Within ML-r2SCAN shifted to the HSE06 gap, BaLa4Al4TiO15 (Pmma, orthorhombic) is found to have a η_max of an ideal 0.5 μm thick solar cell (direct transitions only) of 0.0 %.